Estimates, from a fitted model

Key facts about S3.76O0.24PdBi2 (I4/mcm)
• ML-estimated band gap: 0.51 eV
Key facts about HgNd2O4
• ML-estimated elastic constant C44: 30.2 GPa
Key facts about Hf0.92Se0.99S0.01
• ML-estimated lattice thermal conductivity: 7.3 W/(m K)
Key facts about NaIn2AsSe5
• ML-estimated band gap: 2.05 eV